Machine-learning estimates for known or invented materials (not first-principles results):

ScTi4Fe5 (P4/mmm, No. 123) by ML-r2SCAN → maximum plasma frequency 4.11 eV
Ho4Mg3Ni2 (P2/m, No. 10) by ML-r2SCAN → maximum plasma frequency 3.42 eV
Ti4W2C3N3 (C2/c, No. 15) by ML-r2SCAN → maximum plasma frequency 4.68 eV
TiCrPd6 (P4/mmm, No. 123) by ML-r2SCAN → maximum plasma frequency 3.51 eV
Li3InSb2 (Ibam, No. 72) by ML-r2SCAN → maximum plasma frequency 0.87 eV
Zr2NiPt (Amm2, No. 38) by ML-r2SCAN → maximum plasma frequency 4.11 eV
LaAgAs2 (Pnma, No. 62) by ML-r2SCAN → maximum plasma frequency 2.53 eV
Y2NbPdGe4 (Amm2) by ML-r2SCAN → maximum plasma frequency 3.16 eV
Ga2Au2Sn (Immm, No. 71) by ML-r2SCAN → maximum plasma frequency 7.90 eV
TaMn6Ag (P4/mmm) by ML-r2SCAN → maximum plasma frequency 3.25 eV
Dy5Au2Sb (I4/mcm, No. 140) by ML-r2SCAN → maximum plasma frequency 2.52 eV
Cu2NiAlP4 (I-42m, No. 121) by ML-r2SCAN → maximum plasma frequency 3.97 eV
GaAgSbPd (P4mm) by ML-r2SCAN → maximum plasma frequency 6.75 eV
Co2Sn13 (P-1, No. 2) by ML-r2SCAN → maximum plasma frequency 3.59 eV
LiCuUTe3 (P21/m) by ML-r2SCAN+rVV10 → maximum plasma frequency 1.49 eV
Ho2Sc4Si3O2 (I4/mmm) by ML-r2SCAN → maximum plasma frequency 2.53 eV
TiCoCuPt (Pmmm, No. 47) by ML-r2SCAN → maximum plasma frequency 3.05 eV
Mg3Al5Si2Ag15 (Pm, No. 6) by ML-r2SCAN → maximum plasma frequency 5.43 eV
CeAsSe (Pnma) by ML-r2SCAN → maximum plasma frequency 0.97 eV
MnPPt6 (P4/mmm, No. 123) by ML-r2SCAN → maximum plasma frequency 4.30 eV
SrAu2Ge2 (I4/mmm) by ML-r2SCAN → maximum plasma frequency 6.46 eV
AlZn5GaIr (P4/mmm) by ML-r2SCAN → maximum plasma frequency 5.78 eV
Sr3ScRu2O9 (P-3m1, No. 164) by ML-r2SCAN → maximum plasma frequency 2.23 eV
Mg7AgAs2Pd6 (P-1, No. 2) by ML-r2SCAN → maximum plasma frequency 4.52 eV
Sc3Pt4Ge4 (Immm, No. 71) by ML-r2SCAN → maximum plasma frequency 3.37 eV
Zr5In3Te3Ir2 (C2/m, No. 12) by ML-r2SCAN → maximum plasma frequency 2.93 eV
Mn3FeIrPd3 (P4mm, No. 99) by ML-r2SCAN → maximum plasma frequency 3.70 eV
Ti2RhPdNi2Ir2 (P-4m2, No. 115) by ML-r2SCAN → maximum plasma frequency 4.21 eV
CuMgMo2N3 (Pc, No. 7) by ML-r2SCAN → maximum plasma frequency 2.79 eV
HfFeB2 (Pnma, No. 62) by ML-r2SCAN → maximum plasma frequency 2.40 eV
Ca4PtGa3 (Pmm2) by ML-r2SCAN → maximum plasma frequency 4.53 eV
MgMn2RuC (P4/mmm, No. 123) by ML-r2SCAN → maximum plasma frequency 3.63 eV